Compound  Method  Remark  Energy of formation (E_form) [eV per atom]
amorphous Ge53Y30Sr17 oxide  ML-r2SCAN  a learned potential made the glass  -2.8
a-Mg0.37La0.33Si0.3O1.22N0.17  ML-r2SCAN  a learned potential made the glass  -3.0